Estimates, from a fitted model

Columns: ML-estimated zero-frequency dielectric constant; ML-estimated formation enthalpy [eV atom⁻¹]
Pb0.74Sn0.26Te, 440 -0.35
BiWMoBrO8, 25 -1.69
CaNb2O9Sr3, 33 -3.25
Ba1.92Nd0.04Ce0.04MgGe2O6.65I0.35, 9 -2.68
NaFe1.16Sn0.84O4, 14 -1.86
CGe2N4, 7.6 -0.03
Ba2BiNi0.08Nb0.92Ce0.018O6.036, 80 -2.66
Al6CuGeO11, 9 -3.00